Estimates from a network trained on simulations for real and hypothetical materials (not simulated directly)

We ran ML-HSE06 on the (111) surface of KCdSbS3 [C2/c] (from the bulk band edges) and found that its ionization potential (IP) is 5.16 eV.
We ran ML-r²SCAN+U on the monoclinic Ca2TaVO6 (210) surface [P2_1/m] (from the bulk band edges) and found that its ionization potential (IP) is 4.27 eV.
When the (001) surface of LaTiTaN4 [Pbca] (from the bulk band edges) is calculated with ML-r²SCAN, the ionization potential (IP) is 4.26 eV.
We ran ML-HSE06 on the triclinic Li6Ga3AgP2Se8 (001) surface [P1] (from the bulk band edges) and found that its ionization potential (IP) is 5.84 eV.
When the (100) surface of Al2SnO5 [Cmc21] (from the bulk band edges) is calculated with ML-HSE06, the ionization potential (IP) is 8.07 eV.
We ran ML-HSE06 on the (01-15) surface of ScNb3O6 [R-3c] (from the bulk band edges) and found that its ionization potential (IP) is 4.43 eV.
When the orthorhombic BiYS3 (011) surface [Pnma] (from the bulk band edges) is calculated with ML-r²SCAN+rVV10, the ionization potential (IP) is 5.96 eV.
We ran ML-r²SCAN+rVV10 on the orthorhombic Cs2WS4 (102) surface [Pnma] (from the bulk band edges) and found that its ionization potential (IP) is 5.49 eV.
When the tetragonal BeSiAs2 (101) surface [I-42d] (from the bulk band edges) is calculated with ML-HSE06, the ionization potential (IP) is 5.09 eV.
We ran ML-r²SCAN on the monoclinic TiAl3CoGe3O14 (010) surface [P2_1] (from the bulk band edges) and found that its ionization potential (IP) is 7.99 eV.
We ran ML-r²SCAN on the monoclinic CsNaThO3 (10-1) surface [P2_1/m] (from the bulk band edges) and found that its ionization potential (IP) is 3.46 eV.
When the monoclinic Nb4Br3Cl16F (30-1) surface [C2/m] (from the bulk band edges) is calculated with ML-r²SCAN, the ionization potential (IP) is 7.59 eV.
When the trigonal Li2FeAlO4 (10-11) surface [P-3m1] (from the bulk band edges) is calculated with ML-r²SCAN, the ionization potential (IP) is 4.95 eV.
We ran ML-r²SCAN on the (001) surface of DyWO4Cl [C2/m] (from the bulk band edges) (remark: 4f levels left out) and found that its ionization potential (IP) is 8.64 eV.
When the triclinic Na2Mo3Te4 (01-1) surface [P-1] (from the bulk band edges) is calculated with ML-r²SCAN, the ionization potential (IP) is 4.25 eV.
When the (201) surface of CaSrSi [Pnma] (from the bulk band edges) is calculated with ML-HSE06, the ionization potential (IP) is 2.85 eV.
We ran ML-HSE06 on the trigonal Ba4V2O9 (10-10) surface [P-3c1] (from the bulk band edges) and found that its ionization potential (IP) is 3.77 eV.
We ran ML-HSE06 on the (0001) surface of Sc2(SO4)3 [R-3c] (from the bulk band edges) and found that its ionization potential (IP) is 8.94 eV.
When the triclinic Na2LiP7 (103) surface [P-1] (from the bulk band edges) is calculated with ML-HSE06, the ionization potential (IP) is 4.80 eV.
We ran ML-HSE06 on the rhombohedral Ta5In3Sn2Cl15 (11-23) surface [R-3] (from the bulk band edges) and found that its ionization potential (IP) is 4.71 eV.
When the monoclinic NiGa2O4 (20-1) surface [P2_1/m] (from the bulk band edges) is calculated with ML-r²SCAN, the ionization potential (IP) is 6.40 eV.
We ran ML-r²SCAN on the orthorhombic CsSbCl4 (010) surface [Pbam] (from the bulk band edges) and found that its ionization potential (IP) is 6.60 eV.
We ran ML-HSE06 on the monoclinic Ge2P2S6 (011) surface [P2_1/c] (from the bulk band edges) and found that its ionization potential (IP) is 6.40 eV.
When the (100) surface of Bi3ScTe6 [P21/m] (from the bulk band edges) is calculated with ML-HSE06, the ionization potential (IP) is 4.80 eV.
When the (010) surface of Al2Tl3Ge2Br3O19 [C2/m] (from the bulk band edges) is calculated with ML-HSE06, the ionization potential (IP) is 8.00 eV.
We ran ML-r²SCAN on the hexagonal Y3CuSnS7 (11-20) surface [P6_3] (from the bulk band edges) and found that its ionization potential (IP) is 4.76 eV.
We ran ML-r²SCAN+rVV10 on the monoclinic MgB2O4 (13-1) surface [C2/c] (from the bulk band edges) and found that its ionization potential (IP) is 7.82 eV.
We ran ML-HSE06 on the tetragonal LiB2PN4 (112) surface [I-42m] (from the bulk band edges) and found that its ionization potential (IP) is 6.95 eV.
We ran ML-r²SCAN on the rhombohedral SrRhF6 (01-12) surface [R-3] (from the bulk band edges) and found that its ionization potential (IP) is 7.73 eV.
We ran ML-r²SCAN on the triclinic V2W4O17 (102) surface [P-1] (from the bulk band edges) and found that its ionization potential (IP) is 8.70 eV.
When the (110) surface of Cs2Al2O3F2 [C2/m] (from the bulk band edges) is calculated with ML-HSE06, the ionization potential (IP) is 5.66 eV.
When the monoclinic AlIn9Se2S8 (001) surface [P2_1/c] (from the bulk band edges) is calculated with ML-r²SCAN, the ionization potential (IP) is 5.69 eV.